Surrogate-model predictions for real and hypothetical materials.

ML-r²SCAN+U run on monoclinic VN2F4 (space group P2/m, No. 10), at 300 K finished: median heat-carrier lifetime = 1.98 ps
ML-r²SCAN+rVV10 with HSE06 band edges run on orthorhombic ordered Mg0.5Cd0.5S (space group Pna2_1, No. 33), Va(S) defect, in the growth that favours it most (remark: further charges may be stable) finished: defect formation energy of the +2 charge state for EF at the valence band edge = -1.47 eV
ML-r²SCAN run on tetragonal Ni6AlSb (space group P4/mmm, No. 123) finished: Poisson ratio (ν) = 0.293
ML-r²SCAN+rVV10 shifted to the HSE06 gap run on cubic Ir2SnSe4 (space group Fd-3m, No. 227) finished: index of refraction n for 589 nm light = 4.06
ML-r²SCAN run on CsMg(CO3)F (space group P-62m) finished: maximum longitudinal piezoelectric voltage coefficient = 7 mV m/N
ML-r²SCAN+U run on monoclinic Ca2Cu(BO3)2 (space group C2/m, No. 12) finished: C66 = 39.0 GPa
ML-r²SCAN run on orthorhombic Th2B2Te3 (space group Pnnm, No. 58) finished: Debye temperature from the mean phonon frequency = 419 K
ML-r²SCAN run on triclinic Ca2SnGeAs2P2 (space group P1, No. 1) finished: estimated change in the smallest direct energy gap per unit volumetric strain = -0.45 eV